Estimates, from a fitted model

ML-estimated C12 [GPa]
Co1 Mo1 Ta1, 180
Ag1 Bi1 F4 (space group I4_1/a), 58
Gd0.95Dy0.05, 25
Mn2.43Fe0.47Cu0.1188Co0.0012Al1.98Si3O12, 110
C1 Co1, 190
As1 Fe1 Se4 (space group I4_1/amd), 17
Bi7 La21 Mn8 O12, 50
PbNi0.77Nb0.23O3, 90
I3 Sc1, 7.9
Al0.72C0.28 (space group Im-3m), 79
Ni1.74Rh0.26Si, 160
Fe0.6Ni3.4, 150
Al0.76Co6.32Ge0.04W0.88, 170
Fe0.51Ni0.49, 110
Ta1 W1, 190
Be2 O4 Sn1, 130